Estimated by a model fitted to DFT

| crystal | space group | case | functional | complex binding energy, B_Hf(-1) + Se_O(+2) → B_Hf–Se_O(+1) [eV] |
|---|---|---|---|---|
| monoclinic HfO2 | P21/c | B on the Hf site paired with Se substituting for O | ML-HSE06 | 3.13 |